Learned estimates of DFT results for possibly hypothetical materials

Compound	Symmetry	System	Functional	Remark	Result
PbO	P4/nmm	La on Pb's site, in the growth that favours it most	ML-r2SCAN+rVV10 with HSE06 band edges	further charges may be stable	ΔH_f (E_F = E_VBM + E_g/2) 1.16 eV
Ag2 Hg1 S1 Sn1 Te3	Cm	interstitial copper atom (Cu_i)	an ML model of the study of a defect (r2SCAN+rVV10, against HSE06's band edges)	further charges may be stable	defect formation energy at mid-gap under the most favorable growth conditions 0.69 eV
Al1 Cu2 In1 Te4	I-4	aluminum-site beryllium (BeAl)	an ML model of the study of a defect (r2SCAN+rVV10, against HSE06's band edges)	further charges may be stable	defect formation energy at mid-gap under the most favorable growth conditions -0.19 eV
Al2 Ga1 N3	Cm	gallium-site silicon (SiGa), at the allowed chemical potentials that minimize its formation energy	ML-r2SCAN with HSE06 band edges	further charges may be stable	ΔH_f (E_F = E_VBM + E_g/2) -0.40 eV
Cd1 Hg1 Te2	P42/m	tellurium-site hydrogen (HTe)	an ML model of the study of a defect (r2SCAN+rVV10, against HSE06's band edges, with one trapped carrier's self-interaction removed)	further charges may be stable	defect formation energy at mid-gap under the most favorable growth conditions 1.92 eV
CaF2	Fm-3m	Y on Ca's site, in the growth that favours it most	ML-r2SCAN with HSE06 band edges	further charges may be stable	ΔH_f (E_F = E_VBM + E_g/2) -2.50 eV
Ge1 Pb3 Se5	P21	interstitial germanium (Ge_i), at the allowed chemical potentials that minimize its formation energy	ML-r2SCAN with HSE06 band edges	further charges may be stable	ΔH_f (E_F = E_VBM + E_g/2) 1.25 eV
wurtz-stannite Cu2HgSiSe4	-	mercury-site lithium (LiHg), at the allowed chemical potentials that minimize its formation energy	ML-r2SCAN with HSE06 band edges	further charges may be stable	ΔH_f (E_F = E_VBM + E_g/2) 0.10 eV